Machine-learning estimates, not calculations

Fm-3m Co2MnGa(100) on F-43m HfPdSn(100) by surrogate r2SCAN+rVV10 (remark: this method failed a lab check: work of separation) → work of separation 3.47 J/m²
hexagonal Tc (0001)/monoclinic ZnV2O6 (001) interface by surrogate r2SCAN+rVV10 (remark: this method failed a lab check: work of separation) → work of separation 1.78 J/m²
rhombohedral Sb2Te2Se (0001)/chalcopyrite AgAlTe2 (110) interface by surrogate r2SCAN+rVV10 → work of separation 0.2 J/m²
orthorhombic Zr3AlN (010)/hexagonal Zr5Al3C (10-10) interface by surrogate r2SCAN+rVV10 → work of separation 3.65 J/m²
hexagonal Hf (0001)/tetragonal TlInTe2 (100) interface by surrogate r2SCAN+rVV10 (remark: this method failed a lab check: work of separation) → work of separation 1.8 J/m²
P4/mbm Nb3Si2(110) on P63/mmc PtSn(10-11) by surrogate r2SCAN+rVV10 → work of separation 3.74 J/m²
cubic SrPd2 (100)/tetragonal SrO2 (001) interface by surrogate r2SCAN+rVV10 (remark: this method failed a lab check: work of separation) → work of separation 1.41 J/m²
hcp Os (0001)/cubic Nb3Pt (100) interface by surrogate r2SCAN+rVV10 → work of separation 5.47 J/m²